These calculated values have been blurred a little, so none is exact.

The short answer is that the approximate r2SCAN meta-GGA upper bound on the migration barrier (in all three dimensions) for Hf_i migration in TiO2 (P4_2/mnm, rutile, charge state +4) (remark: In r2SCAN a form with the displaced host atom further from the guest, or the host further rearranged, lies up to 0.6 eV below the lowest compact form) is about 0.99 eV.
The value we adopt for the approximate r2SCAN meta-GGA upper bound on the migration barrier (within the (1 0 0) plane) of diffusion of O-site N via O vacancies in HfO2 (P2_1/c, monoclinic, charge state -1) is 3.22 eV.
We report the approximate r2SCAN meta-GGA upper bound on the migration barrier (in all three dimensions) for Zr migration by the vacancy mechanism in NiSi (Pnma, orthorhombic, on Ni's site, paired with a vacancy of Ni) as about 3.32 eV.
For diffusion of O-site N via O vacancies in HfO2 (P2_1/c, monoclinic, charge state +1), the approximate r2SCAN meta-GGA upper bound on the migration barrier (in all three dimensions) is about 2.34 eV.
System: C_i migration in NiSi (Pnma, orthorhombic); functional: approximate r2SCAN meta-GGA; upper bound on the migration barrier (in all three dimensions): 1.4 eV.
For the upper bound on the migration barrier (in all three dimensions) of C migration by the interstitial mechanism in ZnO (P63mc, wurtzite, charge +2), approximate r2SCAN meta-GGA yields 1.02 eV.
At the approximate r2SCAN meta-GGA level, the upper bound on the migration barrier (within the (0 1 0) plane) for He_i migration in HfO2 (Pca2_1, polar orthorhombic, charge state 0) is about 1.1 eV.
Method: approximate r2SCAN meta-GGA; property: upper bound on the migration barrier (in all three dimensions); structure: Ru_i migration in Al2O3 (R-3c, corundum, charge state +2) (remark: At the highest saddle the closed shell isn't the lowest electronic state); value: 5.2 eV.
For Cu migration by the interstitial mechanism in HfO2 (P21/c, monoclinic, charge +1), approximate r2SCAN meta-GGA gives the upper bound on the migration barrier (in all three dimensions) as about 2.5 eV.
Approximate r2SCAN meta-GGA | As migration by the interstitial mechanism in SnO2 (P42/mnm, rutile, charge +5) | upper bound on the migration barrier (in all three dimensions) | about 2.0 eV
Estimated upper bound on the migration barrier (in all three dimensions) for diffusion of N-site As via N vacancies in Si3N4 (P6_3/m, β-phase, charge state +1) (approximate r2SCAN meta-GGA): about 4.8 eV.
